ML estimates (not first-principles results).

monolayer GaS on Ca2N by ML-r2SCAN+rVV10 → unrelaxed W_sep 1.38 J m-2
PdBi2 contact to ML α-In2Se3 (octahedral In down) by ML-r2SCAN+rVV10 → unrelaxed W_sep 0.49 J m-2
Mo(110) contact to ML Bi2Se3 by ML-r2SCAN+rVV10 → unrelaxed W_sep 4.78 J m-2
NbN(100) contact to ML MoSi2N4 by ML-r2SCAN+rVV10 → unrelaxed W_sep 0.66 J m-2
monolayer PtSe2 on VN(100) by ML-r2SCAN+rVV10 → unrelaxed W_sep 0.81 J m-2
monolayer MoSSe (Se side down) on ZrSiSe by ML-r2SCAN+rVV10 → unrelaxed W_sep 0.30 J m-2
Cd(0001) contact to ML WS2 by ML-r2SCAN+rVV10 → unrelaxed W_sep 0.44 J m-2
IrTe2 contact to ML GeSe by ML-r2SCAN+rVV10 → unrelaxed W_sep 0.40 J m-2
monolayer Bi2Te3 on Mo(110) by ML-r2SCAN+rVV10 → unrelaxed W_sep 3.06 J m-2
NbN(100) contact to ML SnO by ML-r2SCAN+rVV10 → unrelaxed W_sep 1.16 J m-2
Rh(111) contact to ML BiOCl by ML-r2SCAN+rVV10 → unrelaxed W_sep 0.57 J m-2
TiC(100) contact to ML PbI2 by ML-r2SCAN+rVV10 → unrelaxed W_sep 0.28 J m-2
monolayer GaS on Zn(0001) by ML-r2SCAN+rVV10 → unrelaxed W_sep 0.32 J m-2
Pb(100) contact to ML MoSSe (S side down) by ML-r2SCAN+rVV10 → unrelaxed W_sep 0.42 J m-2
Sn(101) contact to ML PdS2 by ML-r2SCAN+rVV10 → unrelaxed W_sep 0.43 J m-2
PtTe contact to ML MoTe2 by ML-r2SCAN+rVV10 → unrelaxed W_sep 0.35 J m-2
Pt3Sn(111) contact to ML InSe by ML-r2SCAN+rVV10 → unrelaxed W_sep 0.57 J m-2
Cd(0001) contact to ML BiOCl by ML-r2SCAN+rVV10 → unrelaxed W_sep 0.31 J m-2
Ti2CCl2 contact to ML BiOBr by ML-r2SCAN+rVV10 → unrelaxed W_sep 0.23 J m-2
IrTe2 contact to ML HfSe2 by ML-r2SCAN+rVV10 → unrelaxed W_sep 0.28 J m-2
Ni(100) contact to ML SnS by ML-r2SCAN+rVV10 → unrelaxed W_sep 2.76 J m-2
Cd(0001) contact to ML HfS2 by ML-r2SCAN+rVV10 → unrelaxed W_sep 0.52 J m-2
MoSi2(110) contact to ML MoSSe (Se side down) by ML-r2SCAN+rVV10 → unrelaxed W_sep 0.77 J m-2
RhTe2 contact to ML phosphorene by ML-r2SCAN+rVV10 → unrelaxed W_sep 0.34 J m-2